Task: estimate the ML-r2SCAN result for Ti2SrN (space group Cmcm).
Answer: energy of formation -0.8 eV per atom

Task: estimate the ML-r2SCAN+rVV10 with HSE06 band edges result for cubic InP(110)/monoclinic Pb2O3(10-1).
Answer: valence offset (film less substrate) 0.8 eV

Task: estimate the ML model of a dielectric-dependent hybrid + SOC result for La0.5Y0.5Al0.25Sc0.75O3/LaScO3 on PbSnO3(001) (remark: this method failed a lab check).
Answer: hole barrier from the first layer into the second 0.0 eV

Task: estimate the ML-r2SCAN result for 4H-SiC(000-1) covered by AuAl2.
Answer: interface energy 1.9 J/m²

Q: What does ML-r2SCAN give for Pt3Te2 (space group C2/m)?
A: The plasma frequency is 4.2 eV.

Q: What does ML-r2SCAN+rVV10 with HSE06 band edges give for cubic BaO(100)/orthorhombic ScAlN2(010) [wurtzite (10-10)]?
A: The valence offset (film less substrate) is -1.1 eV.

Q: What does ML-r2SCAN give for the Ag host with Zr solute at T = 600 K?
A: The free energy of segregation to grain boundaries is -0.1 eV.

Q: What does ML-HSE06 + SOC give for an AlGaSb (Al content 31.25%)/AlAsSb (Sb content 81.25%) heterostructure on GaSb(001) (remark: this method failed a lab check)?
A: The electron barrier from the first layer into the second is 0.1 eV.

Q: What does ML-r2SCAN give for amorphous SiO2/HfO2 with an oxide layer of 75% Ba and 25% Zr (remark: a learned potential made the glass; this method failed a lab check; the HfO2 is largely crystalline)?
A: The threshold shift is -1.13 V.

Task: estimate the ML-r2SCAN+rVV10 with HSE06 band edges result for Cmcm InI(001) on P-3m1 CaZn2As2(10-11).
Answer: valence offset (film less substrate) -0.9 eV

Task: estimate the ML-r2SCAN+rVV10 with HSE06 band edges result for a vacancy on the Ag sublattice in Ag2CdGeTe3S (space group Cm) (remark: further charges may be stable).
Answer: transition level above valence band (0/-1) 0.0 eV

Task: estimate the ML-HSE06 result for glassy Se0.43Te0.36Ga0.11Sb0.1 (remark: a learned potential made the glass).
Answer: estimated gap without tail states 1.4 eV

Q: What does ML-r2SCAN with hybrid band edges give for Ga0.6La0.4O1.5 on top of Si (remark: a learned potential made the glass; this method failed a lab check)?
A: The electron barrier is 0.8 eV.

Q: What does ML-r2SCAN give for Te3AsS8 (space group R3)?
A: The bulk modulus is 14 GPa.

Task: estimate the ML-r2SCAN+rVV10 with HSE06 band edges result for orthorhombic Ta3N5(001)/monoclinic Zn3Mo2O9(101), coincidence cell 2.
Answer: valence offset (film less substrate) 1.8 eV

Q: What does ML-r2SCAN give for Ra3In2N4(010) surface (space group C2/c)?
A: The surface energy is 0.6 J/m².

Task: estimate the ML model of a dielectric-dependent hybrid + SOC result for YScO3/SrTiO3 on LaInO3(001) (remark: this method failed a lab check).
Answer: hole barrier from the first layer into the second -0.4 eV

Task: estimate the ML-HSE06 result for the O self-interstitial in BaCuP2O7 (space group Imma) (remark: further charges may be stable).
Answer: transition level above valence band (0/-1) 2.2 eV

Q: What does ML-r2SCAN give for glassy Sb0.48Sc0.23As0.16Ge0.13 (remark: a learned potential made the glass)?
A: The static dielectric constant is 26.

Q: What does ML-HSE06+D3 give for InPo4SbF12 (space group P-1)?
A: The energy of formation is -1.9 eV per atom.

Task: estimate the ML-r2SCAN+rVV10 with HSE06 band edges result for single-layer ZrS2 supported on Ir(100) (remark: this method failed a lab check).
Answer: electron barrier 0.7 eV

Task: estimate the ML-r2SCAN result for Ge(111) covered by WIr3.
Answer: interface energy 1.1 J/m²

Q: What does ML-r2SCAN on a learned potential's paths give for migration of the B vacancy in NbNiB (space group Cmcm) (path: the easiest)?
A: The migration barrier is 1.5 eV.

Task: estimate the ML-r2SCAN+rVV10 result for Ni and Ti on each other's sites in Ti3Ni3Sb4 (space group I-43d) (charge: 0).
Answer: energy to exchange two nearby atoms 2.7 eV

Task: estimate the ML-r2SCAN result for amorphous SiO2/HfO2 with an oxide layer of 50% Pb and 50% Ba (remark: a learned potential made the glass; this method failed a lab check; the HfO2 is largely crystalline).
Answer: threshold shift -1.23 V

Task: estimate the ML-PBEsol result for Zr4Au2Ga (space group Fd-3m).
Answer: estimated band gap 0.0 eV

Task: estimate the ML-r2SCAN+rVV10 result for NiAl(110) on LaScO3(001) (orthorhombic perovskite structure) (remark: this method failed a lab check).
Answer: work of separation 1.5 J/m²

Q: What does ML-r2SCAN give for Th3RhAgAuIn3 (space group P-6)?
A: The estimated band gap is 0.0 eV.

Q: What does ML-HSE06 give for the (10-11) surface of GaGe2SbTe6 (space group P312) (from the bulk band edges)?
A: The ionization potential is 5.3 eV.

Q: What does ML-r2SCAN+U give for Sr5Ac9Ti6Tl12O44 (space group Amm2)?
A: The estimated band gap is 0.0 eV.

Task: estimate the ML-r2SCAN+U result for (pentafluorophenyl)silver(I) (AgC6F5) (space group Cmcm).
Answer: estimated band gap 3.0 eV

Q: What does ML-r2SCAN with HSE06 band edges give for interstitial In in InB3O6 (space group Ibam) (remark: further charges may be stable)?
A: The transition level above valence band (0/-1) is 4.2 eV.